Estimates, from a fitted model

For each compound: ML-estimated band gap [eV]; ML-estimated formation enthalpy [eV/atom]; ML-estimated Debye temperature Θ_D [K]; ML-estimated bulk modulus B [GPa]; ML-estimated fusion temperature [kelvin]
AuLaCsSe3, 2.08 -1.40 147 24.2 1256
Nd4Te3O4, 1.61 -2.81 248 76 1914
Hg2Sn2Na10Ge4Se19, 2.10 -0.77 173 24.8 853
Pd0.99Co0.01Pb0.94O2, 1.18 -0.90 231 74 1319
TiTe2.97S0.03O8, 3.57 -1.68 338 40.9 1083
CsNi0.1Mg0.9PO4, 5.26 -2.76 355 46.9 1398
AgAs0.73Sb0.27 (F-43m), 0.45 0.03 165 62 794
RhAg2CuF7, 2.61 -1.57 217 62 861
BiSnSb3F16, 4.37 -2.38 219 24.0 630
Ba0.6Sr0.4HgGeSe4, 2.30 -0.91 173 32.7 1110
Bi3Na7S8, 1.78 -0.93 226 28.8 1014
GaTe0.2S0.8, 2.25 -0.88 233 36.7 1197
SnSe1.99S0.01, 1.20 -0.42 179 32.2 916
V2NaCu3O6, 1.88 -1.75 374 90 1297
CdNa2Ge2O6, 3.86 -1.91 360 66 1251
Ba2B1.85Bi0.15AsH3F18, 7.08 -2.82 226 20.9 522